Provenance: each value below was estimated by a machine-learned model emulating the named method, and none was calculated or measured. Some random noise has been added.

The table lists the ML-estimated r2SCAN work of adhesion (energy per area to part the interface into relaxed surfaces, leaving the impurity where the energy is lower) for an overlayer of RuAl(110) on W₂C(111) with 12.9 atoms of S per square nanometre at the buried interface (remark: not checked against measurements) as 2.2 J m⁻².
In the ML-estimated r2SCAN description of Hf-terminated SrHfO₃(101) coated with TiAl(101), with C at a dose of 1.4e15 cm^-2 at the boundary (remark: not checked against measurements), the work of separation is 0.4 J m⁻².
ML-estimated r2SCAN+rVV10 puts the relaxed interfacial work of separation for the NiAl(110)/WSi-terminated W₅Si₃(110) boundary decorated with 7.5e14 atoms/cm² of Cl (remark: this method has passed no lab check, and failed one on pairs that react) at 0.3 J m⁻².
Using ML-estimated r2SCAN+rVV10, we find that the relaxed separation work for TaN-terminated ε-TaN-type TaN(0001) covered first with a sheet density of 8.6e14 B atoms per cm² and then with Sc(0001) (remark: this method has passed no lab check, and failed one on pairs that react) is 3.1 J m⁻².
Our ML-estimated r2SCAN+rVV10 estimate of the separation energy per unit area (after relaxation, impurity kept on the side that minimizes the energy) for the Au(111)/RuO₂(110) interface after the addition of a sheet density of 4.3e14 O atoms per cm² (remark: this method has passed no lab check, and failed one on pairs that react) is 1.1 J m⁻².
The ML-estimated r2SCAN+rVV10 data give the work of separation (relaxed, with the impurity staying on whichever surface gives the lower energy) for Os(0001) on Nb₂O₅(111) with C at a coverage of 0.62 ML trapped beneath the film (remark: this method failed a lab check: a work of adhesion's change between two substrates) as about 1.6 J m⁻².
Entry for an overlayer of Ti(0001) on Ga-terminated Ti₂GaC(0001) with 3/4 ML of Mn at the buried interface (remark: this method has passed no lab check, and failed one on pairs that react): ML-estimated r2SCAN+rVV10 work of separation (relaxed, with the impurity staying on whichever surface gives the lower energy) = 4.43 J m⁻².
The table lists the ML-estimated r2SCAN+rVV10 film-substrate work of separation (including relaxation, with the impurity remaining on the surface where it is more stable) for an overlayer of Cu(001) on V-terminated V₂AlC(0001) with 6.0 atoms/nm² of C at the buried interface (remark: this method has passed no lab check, and failed one on pairs that react) as 4.13 J m⁻².
For the Ag(111)-on-corundum-type Al₂O₃(0001) interface carrying F at a coverage of 1 ML (remark: this method failed a lab check: a work of adhesion's change between two substrates), ML-estimated r2SCAN+rVV10 gives the interfacial work of separation as 2.2 J m⁻².
Density functional theory with ML-estimated r2SCAN+rVV10 puts the work of separation after relaxation for TaN-terminated Ta₂N(-12-11) covered first with a sheet density of 1.1e15 F atoms per cm² and then with Ag(111) (remark: this method has passed no lab check, and failed one on pairs that react) at 0.5 J m⁻².
Q: What is the ML-estimated r2SCAN+rVV10 relaxed work of adhesion for Cu(111) deposited over S at an areal density of 5.6 nm^-2 on TiN(001) (remark: this method has passed no lab check, and failed one on pairs that react)? A: about 1.33 J m⁻².
ML-estimated r2SCAN interfacial work of separation for an overlayer of Au(001) on LiTaO₃(10-10) with Cl at an areal density of 12.8 nm^-2 at the buried interface (remark: not checked against measurements): 0.3 J m⁻².
